Estimates for ideal, clean interfaces

compound & theory & remark & ideal work of separation [J/m^2] \\
\hline
KLuS$_2$(10$\bar{1}$4) [R$\bar{3}$m] deposited on BaSnO$_3$(100) [Pm$\bar{3}$m] & estimated r²SCAN+rVV10 & - & 2 \\
Ba$_2$MgWO$_6$(100) [Fm$\bar{3}$m] deposited on Pb$_2$OClF(010) [Cmme] & estimated r²SCAN+rVV10 & - & 0.53 \\
I41md TaAs(103) on R-3m As(0001) & estimated r²SCAN+rVV10 & - & 0.6 \\
NbAs$_2$(001) [C2/m] deposited on K$_2$Se$_3$(110) [Cmc2$_1$] & estimated r²SCAN+rVV10 & this method failed a lab check: work of separation & 1.41 \\
Sr$_3$V$_2$O$_8$(01$\bar{1}$2) [R$\bar{3}$m] deposited on Si$_3$N$_4$(10$\bar{1}$0) [P6$_3$/m] & estimated r²SCAN+rVV10 & - & 2 \\
LaNi$_2$(100) [Fd$\bar{3}$m] deposited on PdTe(0001) [P6$_3$/mmc] & estimated r²SCAN+rVV10 & - & 3.24 \\
YPt$_3$(111) [Pm$\bar{3}$m] deposited on PrOBr(001) [P4/nmm] & estimated r²SCAN+rVV10 & this method failed a lab check: work of separation & 0.56 \\
NdSe(100) [Fm$\bar{3}$m] deposited on BaBiO$_3$(10$\bar{1}$) [C2/m] & estimated r²SCAN+rVV10 & this method failed a lab check: work of separation & 2.78 \\
NiAl(110) [Pm$\bar{3}$m] deposited on Li$_2$Se(111) [Fm$\bar{3}$m] & estimated r²SCAN+rVV10 & this method failed a lab check: work of separation & 0.46 \\
LaMg$_2$(111) [Fd$\bar{3}$m] deposited on VTc(100) [Pm$\bar{3}$m] & estimated r²SCAN+rVV10 & - & 3.21 \\
P-3m1 Ti2O(0001) on Pnnm OsP2(010) & estimated r²SCAN+rVV10 & this method failed a lab check: work of separation & 5.61 \\
RhSi(100) [P2$_1$3] deposited on TiAl$_3$(101) [I4/mmm] & estimated r²SCAN+rVV10 & - & 3.22 \\
MgCu$_2$(110) [Fd$\bar{3}$m] deposited on Rb$_2$SnCl$_6$(110) [Fm$\bar{3}$m] & estimated r²SCAN+rVV10 & this method failed a lab check: work of separation & 1.12 \\
Pm-3m MgAu(110) on P63/mmc Mg(0001) & estimated r²SCAN+rVV10 & - & 1.63 \\
CaZn$_2$P$_2$(0001) [P$\bar{3}$m1] deposited on HfS$_3$(001) [P2$_1$/m] & estimated r²SCAN+rVV10 & - & 0.42 \\
Ni$_3$Se$_2$(01$\bar{1}$2) [R32] deposited on CuTe(001) [Pmmn] & estimated r²SCAN+rVV10 & - & 0.27 \\
P4/nmm PrOI(001) on Fm-3m Mg2Sn(111) & estimated r²SCAN+rVV10 & - & 0.27 \\
Mo$_3$Si(110) [Pm$\bar{3}$n] deposited on GeO$_2$(10$\bar{1}$1) [P3$_1$21] & estimated r²SCAN+rVV10 & this method failed a lab check: work of separation & 3.13 \\
SrSn(111) [Cmcm] deposited on GaP(110) [F$\bar{4}$3m] & estimated r²SCAN+rVV10 & this method failed a lab check: work of separation & 1.08 \\
Nb$_5$B$_6$(010) [Cmmm] deposited on Hf$_2$Si(001) [I4/mcm] & estimated r²SCAN+rVV10 & - & 4.98 \\
ScPt(111) [Pm$\bar{3}$m] deposited on TaSi$_2$(0001) [P6$_4$22] & estimated r²SCAN+rVV10 & - & 3.6 \\
Ta$_2$Te$_3$(20$\bar{1}$) [C2/m] deposited on Mn$_2$Au(103) [I4/mmm] & estimated r²SCAN+rVV10 & - & 0.99 \\
LaPb$_3$(100) [Pm$\bar{3}$m] deposited on Ca$_2$V$_2$O$_7$(101) [P$\bar{1}$] & estimated r²SCAN+rVV10 & this method failed a lab check: work of separation & 0.97 \\
Pn-3m Ag2O(100) on R-3m MgAl2Se4(0001) & estimated r²SCAN+rVV10 & - & 0.55 \\